Surrogate-model predictions

diamond-cubic Ge, Ag-on-Ge substitution and a single Li interstitial on neighbouring sites by ML-predicted HSE06 (remark: shallow levels aren't counted) -> position of the 0/-1 level above the VBM 0.31 eV
Si, complex of vanadium at an interstitial site and a substitutional Se dopant by estimated DFT-HSE06 -> binding energy (positive if they attract) (between neutral defects) 1.23 eV
BN (space group F-43m), Y substituting B and migrating via a B vacancy in charge state -3, zinc-blende by ML-estimated r2SCAN -> migration barrier 3.79 eV
α-quartz SiO2, C-on-Si substitution as a nearest neighbour of Sc occupying one Si site by surrogate HSE06 -> pair binding energy for a Fermi level at the valence band's top 1.05 eV
θ-Al2O3, Ag occupying one Al site adjacent to substitutional Se on the O site by surrogate HSE06 -> binding energy of the complex formed via Ag_Al(0) + Se_O(+2) → Ag_Al–Se_O(+2) 3.04 eV
monoclinic HfO2 (space group P21/c), Li_Hf-N_O pair by ML-estimated HSE06 -> complex binding energy, Li_Hf(-3) + N_O(+2) → Li_Hf–N_O(-1) 2.55 eV
4H-SiC, Al on C's site next to Be on Si's site by ML-predicted HSE06 -> defect-pair binding energy for Al_C(0) + Be_Si(-2) → Al_C–Be_Si(-2) 1.15 eV
zinc-blende SiGe (space group F-43m), phosphorus on the silicon site beside silver on the silicon site, an ordered alloy by ML-predicted HSE06 -> charge-conserving binding energy for Ag_Si(-2) + P_Si(+1) → Ag_Si–P_Si(-1) 0.69 eV
wurtzite AlN (space group P63mc), Sn-on-Al substitution immediately neighbouring one Mg atom in place of a host Al atom by estimated HSE06 -> binding energy, neutral complex from neutral partners 4.58 eV
fcc Ag, Zn_Ag bound to a nearest-neighbour Ag vacancy by estimated r2SCAN -> energy barrier for diffusion (excluding formation) 0.75 eV
CdTe (space group F-43m), interstitially diffusing Sb carrying total charge +5, zinc-blende by ML-HSE06 -> migration barrier 1.51 eV
ZrO2, diffusing Cr interstitials [0], monoclinic by estimated r2SCAN -> migration enthalpy 2.44 eV